Learned estimates of DFT results for possibly hypothetical materials (not calculations):

When ClPd6Pt [P4/mmm] is calculated with ML-r²SCAN, the absorption of a small sphere in water (700 to 1350 nm) is 3.63 μm²/μm³.

When HoTi2 [R-3m] is calculated with ML-r²SCAN, the absorption of a small sphere in water (700 to 1350 nm) is 4.26 μm²/μm³.

We ran ML-r²SCAN on SrPtAl2Ge [I4mm] and found that its absorption of a small sphere in water (700 to 1350 nm) is 6.81 μm²/μm³.

We ran ML-r²SCAN on Co6Ru5Rh9 [R-3] and found that its absorption of a small sphere in water (700 to 1350 nm) is 1.91 μm²/μm³.

We ran ML-r²SCAN on La4GaGe2Sb3Pd9 [Pmmm] and found that its absorption of a small sphere in water (700 to 1350 nm) is 7.27 μm²/μm³.

We ran ML-r²SCAN on HfSbS [C2/m] and found that its absorption of a small sphere in water (700 to 1350 nm) is 6.10 μm²/μm³.

We ran ML-r²SCAN on CaPd4Zn2Sm [Immm] and found that its absorption of a small sphere in water (700 to 1350 nm) is 5.78 μm²/μm³.

When AuSb3S6 [P63/mcm] is calculated with ML-r²SCAN, the absorption of a small sphere in water (700 to 1350 nm) is 4.95 μm²/μm³.

We ran ML-r²SCAN+rVV10 on Nb2In7N [R-3m] and found that its absorption of a small sphere in water (700 to 1350 nm) is 2.25 μm²/μm³.

When PdPtHf [Pmc21] is calculated with ML-r²SCAN, the absorption of a small sphere in water (700 to 1350 nm) is 5.22 μm²/μm³.

We ran ML-r²SCAN on CrMnZn [R3] and found that its absorption of a small sphere in water (700 to 1350 nm) is 4.79 μm²/μm³.

We ran ML-r²SCAN on CaIrRh5 [P4/mmm] and found that its absorption of a small sphere in water (700 to 1350 nm) is 2.32 μm²/μm³.

We ran ML-r²SCAN on Ta2Zn2IrRh [P3m1] and found that its absorption of a small sphere in water (700 to 1350 nm) is 3.99 μm²/μm³.

When ErCuPb [P63mc] is calculated with ML-r²SCAN, the absorption of a small sphere in water (700 to 1350 nm) is 2.43 μm²/μm³.

When Au2InSn2 [P63/mmc] is calculated with ML-r²SCAN, the absorption of a small sphere in water (700 to 1350 nm) is 3.17 μm²/μm³.

When MoCu5 [R-3c] is calculated with ML-r²SCAN, the absorption of a small sphere in water (700 to 1350 nm) is 3.64 μm²/μm³.

When Ba4GeO3 [P21/m] is calculated with ML-r²SCAN, the absorption of a small sphere in water (700 to 1350 nm) is 7.51 μm²/μm³.

We ran ML-r²SCAN on Sc9In2Sn9Pt16 [Fmm2] and found that its absorption of a small sphere in water (700 to 1350 nm) is 4.30 μm²/μm³.

When Ca2Pd2LaAs [P-6m2] is calculated with ML-r²SCAN+rVV10, the absorption of a small sphere in water (700 to 1350 nm) is 5.48 μm²/μm³.

When RhPt3Cu2 [P4/mmm] is calculated with ML-r²SCAN, the absorption of a small sphere in water (700 to 1350 nm) is 2.58 μm²/μm³.

When NiRu2IrAl4 [R-3m] is calculated with ML-r²SCAN, the absorption of a small sphere in water (700 to 1350 nm) is 7.41 μm²/μm³.

We ran ML-r²SCAN on CaZn4Ga2 [P42/mnm] and found that its absorption of a small sphere in water (700 to 1350 nm) is 3.59 μm²/μm³.

We ran ML-r²SCAN on In4Ga3Au4 [C2] and found that its absorption of a small sphere in water (700 to 1350 nm) is 2.41 μm²/μm³.

We ran ML-r²SCAN on Ba5Sr5ScGa12Ni [P21/m] and found that its absorption of a small sphere in water (700 to 1350 nm) is 5.05 μm²/μm³.

We ran ML-r²SCAN on La3Ti2Zn6Ga15 [P4/mmm] and found that its absorption of a small sphere in water (700 to 1350 nm) is 3.31 μm²/μm³.

We ran ML-r²SCAN on ScVZn [P4/nmm] and found that its absorption of a small sphere in water (700 to 1350 nm) is 4.74 μm²/μm³.

When Y10Ga2TeS7 [Pm] is calculated with ML-r²SCAN, the absorption of a small sphere in water (700 to 1350 nm) is 9.9 μm²/μm³.

When La17Zn8Ga2Pd6Au2 [P3m1] is calculated with ML-r²SCAN, the absorption of a small sphere in water (700 to 1350 nm) is 4.81 μm²/μm³.

When Ta4C2PTe [P-6m2] is calculated with ML-r²SCAN, the absorption of a small sphere in water (700 to 1350 nm) is 4.60 μm²/μm³.

We ran ML-r²SCAN on Mg5MnAgAu3 [R-3c] and found that its absorption of a small sphere in water (700 to 1350 nm) is 2.89 μm²/μm³.

When La2RhIrGe2 [P3m1] is calculated with ML-r²SCAN+rVV10, the absorption of a small sphere in water (700 to 1350 nm) is 5.84 μm²/μm³.

When Ca2Sc3Zn4 [C2/m] is calculated with ML-r²SCAN, the absorption of a small sphere in water (700 to 1350 nm) is 6.51 μm²/μm³.